Estimates, from a fitted model

# ML-estimated thermal conductivity [W/(m K)]; ML-estimated Debye temperature [K]; ML-estimated formation enthalpy [eV per atom]; ML-estimated coefficient of linear thermal expansion [×10⁻⁶ K⁻¹]
Zr0.4Ti0.6CoSb 13.0, 400, -0.70, 9
HgSe0.894S0.106 0.65, 140, -0.22, 9
Ba1.7Cu3O6.85Sr0.3Y 5.5, 410, -2.15, 15
Sr2La0.5Nd0.5NbO6 1.40, 410, -3.34, 9
Sc0.3Yb1.7Si2O7 4.00, 510, -3.50, 4.6
AlAs0.29Sb0.71 (F-43m, No. 216) 22.1, 320, -0.35, 4.4
Al3Na9Ba2Br2F20 1.27, 360, -3.41, 26
Ce2LiSb2P5O5 2.03, 310, -1.80, 13
Rh2Se3O12 6.4, 360, -0.75, 11
Mg2Ge0.5Si0.5 4.09, 520, -0.30, 13
Zn0.05AsMn0.95 (Pnma, No. 62) 6.5, 300, -0.30, 18
sodium samarium telluride NaSmTe2 1.60, 190, -1.51, 19
Sn3Co2GeC3 16.4, 350, 0.22, 10
Cs2SnAs2S6 0.77, 180, -0.72, 26
RbBr0.98Cl0.02 2.37, 140, -2.04, 39
cobalt iron arsenide Co0.99Fe0.01As2.92 11.7, 410, -0.25, 9
BiAgTeO 0.61, 180, -0.60, 19
niobium praseodymium carbide NbPrC2 16.6, 490, -0.58, 7.9
Cu0.3Na0.45Ag0.2InTe2 0.89, 150, -0.47, 12
Zn0.84Be0.04Mg0.12Se0.08Te0.92 2.88, 220, -0.65, 8
EuHf3Cd4Pd3S14 1.52, 230, -1.16, 7.6
PdLaSeO 3.14, 250, -2.16, 14
Rb2TcCl6 (rubidium hexachlorotechnetate(IV)) 0.87, 170, -1.63, 34
vanadium iron oxide VFeO3 3.90, 510, -2.12, 11